Estimates, from a fitted model

Columns: ML-estimated melting point [K]; ML-estimated volume per atom [Å³/atom]; ML-estimated thermal expansion coefficient [10⁻⁶/K]
Cs-Co compound CsCo2 is 800 27 24.5
LiH2Br2Cl is 320 21 40.4
tungsten triiodide [P21/m, monoclinic] is 840 35 23.0
KLi2V3Rh24 is 1700 14.3 9.9
K4V2S7 (potassium vanadium sulfide) is 940 27 26.8
K8PbO6 (potassium lead oxide) is 1100 19.7 25.1
Er26Ru8Si9 is 1600 23 10.4
NaNbSe4 (sodium niobium selenide) is 910 25 22.4
Cr4NiH4 (chromium nickel hydride) is 1200 7.8 13.8
CuHg is 790 16.2 26.5
Ti1.17Mn1.83 is 1600 13.5 13.5
Ba3HgTe4 (barium mercury telluride) is 1400 38 15.6
Mn3Te6P2Se3 is 890 28 14.4
Pt-Cu compound Pt3Cu is 1600 14.2 10.1
BrCl5 is 190 29 47.2
K2CoSe2 (potassium cobalt selenide) is 1100 29 25.2